Surrogate-model predictions

Formula; Symmetry; Case; Theory; Remark; Result
SiC; F-43m; Sn migration by the vacancy mechanism, 3C, on C's site, paired with a vacancy of C, charge +2; ML-r2SCAN; -; migration barrier 7.39 eV
rock-salt MgO; -; diffusion of Mg-site Cu via Mg vacancies, -3 charge state; surrogate r2SCAN; -; migration barrier 1.88 eV
alpha-Ge; -; Pd–vacancy pair; estimated HSE06; -; association energy (neutral defects, energy cost of separating the pair) 1.5 eV
cubic In2O3; -; Sb substituting for In complexed with the In vacancy; surrogate HSE06; shallow levels aren't counted; trap level Et − Ev (+2/-1) 1.51 eV
molybdenite (MoS2); P6_3/mmc, no. 194; As substituting for S complexed with O substituting for S; surrogate HSE06; -; association energy (EF at the CBM, energy cost of separating the pair) 0.05 eV
corundum Al2O3; -; C diffusing interstitially, neutral; ML-estimated HSE06; -; migration barrier 2.7 eV
diamond cubic Si; -; vacancy complexed with a N interstitial; surrogate HSE06; -; association energy (V_Si^{×} + N_i^{×} -> (V_Si–N_i)^{×}, energy cost of separating the pair) 2.83 eV
h-BN; -; Mg substituting for B complexed with a Mn interstitial; surrogate HSE06; -; association energy (Mg_B′ + Mn_i^{••} -> (Mg_B–Mn_i)^{•}, energy cost of separating the pair) 3.61 eV
HfZrO4; Pc, no. 7; Ba substituting for Zr complexed with Lu substituting for Zr, an ordered alloy; surrogate HSE06; -; association energy (Fermi level at the host's own trapped hole's level, energy cost of separating the pair) 0.14 eV
wurtzite GaN; -; Nb substituting for Ga complexed with Y substituting for Ga; surrogate HSE06; -; association energy (neutral defects, energy cost of separating the pair) 0.21 eV
ZrSiO4; I4_1/amd, no. 141; As substituting for Si complexed with Li substituting for Zr; ML-HSE06; -; association energy (neutral defects, energy cost of separating the pair) 4.96 eV
hexagonal La2O3; -; Mg substituting for La complexed with Zr substituting for La; ML-predicted HSE06; shallow levels aren't counted; trap level Et − Ev (+2/0) 0.74 eV
wurtzite AlN; P6_3mc, no. 186; Ca substituting for Al complexed with Sn substituting for Al; ML-HSE06; -; association energy (Ca_Al^{×} + Sn_Al^{•} -> (Ca_Al–Sn_Al)^{•}, energy cost of separating the pair) 0.16 eV
AlAs; F-43m; Te migration by the interstitial mechanism, zinc-blende, charge -2; surrogate r2SCAN; -; migration barrier 1.26 eV
quartz (SiO2); P3_221, no. 154; As substituting for Si complexed with Ca substituting for Si; estimated HSE06; shallow levels aren't counted; trap level Et − Ev (+1/0) 1.57 eV
baddeleyite (ZrO2); -; Ba substituting for Zr complexed with Ge substituting for Zr; ML-HSE06; -; association energy (Ba_Zr′′ + Ge_Zr^{×} -> (Ba_Zr–Ge_Zr)′′, energy cost of separating the pair) 0.92 eV